# Values estimated by a neural network for materials that may not exist (not first-principles results)

* amorphous Co-Ta alloy (8 at.% Ta, balance Co): ML-r2SCAN (remark: a learned potential made the glass; the modulus is about 15% above a fully relaxed glass's) Young's modulus 165 GPa
* Ag4 S9 Sn2 Tb2 [C2/c]: ML-G0W0 with spin-orbit coupling (remark: 4f levels left out) predicted band gap 1.7 eV
* (01$\bar{1}$8) C3 N1 Ti4 surface [R$\bar{3}$m]: ML-r2SCAN adsorption energy of H by r2SCAN -0.3 eV
* amorphous Ba61Al20Cr19 oxynitride with 14% N: ML-r²SCAN+rVV10 (remark: a learned potential made the glass) Young's modulus 49 GPa
* 1L-BiOI contacted by Pd (100): ML-r²SCAN+rVV10 unrelaxed work of separation 1.1 J/m²
* CoRh [P-6m2], (11-20) surface: ML-RPBE adsorption energy of OH by RPBE -0.2 eV
* MgGd2O4 [Fd-3m], neutral Mg vacancy, Mg-rich: ML-r2SCAN defect formation energy 8.8 eV
* In (101) in contact with GeO$_{2}$ (101) (rutile type): ML-r²SCAN+rVV10 with HSE06 band edges electron barrier 0.5 eV
* Hf1 Mo1 Nb4 [P4/mmm]: ML-r2SCAN plasma frequency 6.0 eV
* Ga1 Lu3 O9 Si1 Sr1 [P2$_{1}$/c], temperature: 300 K: ML-r2SCAN isotopically pure lattice thermal conductivity 1.7 W/(m K)
* Hf4 In5 Ir2 [P2/m]: ML-r2SCAN resistivity at 300 K 39 μΩ cm
* AlCr2RhO6 [R3]: ML-HSE06 energy of formation -2.2 eV per atom
* Be2 Ir1 Li3 O7 Y6 [P$\bar{3}$m1]: ML-HSE06 predicted band gap 0.0 eV
* Li2TiF6 [P-31c]: ML-G0W0 with spin-orbit coupling predicted band gap 9.6 eV
* amorphous silicon calcium lanthanum oxide (Ca/(Si+Ca+La) = 0.16, La/(Si+Ca+La) = 0.09): ML-r²SCAN with HSE06's shift (remark: a learned potential made the glass; this method failed a lab check) predicted Tauc gap 6.6 eV
* Ba1 Sb2 Sn1 [Pnma]: ML-r²SCAN+rVV10 (remark: without LO-TO splitting) top optical phonon 183 cm⁻¹
* MnAlSi2 [P21/m], (610) surface: ML-r2SCAN work function 4.4 eV
* a-B$_{0.726}$N$_{0.274}$:H (27 at.% H, 2.542 g/cc): ML-r²SCAN+rVV10 (remark: a learned potential made the glass) Young's modulus 385 GPa
* (201) B3 Se4 surface [Cmmm]: ML-r2SCAN surface energy 0.1 J/m²
* (01$\bar{1}$) Au2 Cs3 H6 K1 surface [P$\bar{1}$], from the bulk band edges: ML-r2SCAN ionization potential 3.3 eV
* ScAl3 on BAs(110): ML-r²SCAN with HSE06 band edges (remark: this method failed a lab check) electron barrier 1.4 eV
* InTiS (2L): ML-r²SCAN+rVV10 (remark: this method failed a lab check) work of separation 0.41 J/m²
* La2NiCoO6 [R-3]: ML-r²SCAN+U bulk modulus 177 GPa
* Al$_{0.4375}$Ga$_{0.5625}$As$_{0.4375}$Sb$_{0.5625}$–In$_{0.125}$Al$_{0.6875}$Ga$_{0.1875}$As$_{0.625}$Sb$_{0.375}$ heterointerface (substrate: InP(001)): ML-HSE06 + SOC (remark: this method failed a lab check) electron barrier from the first layer into the second 0.0 eV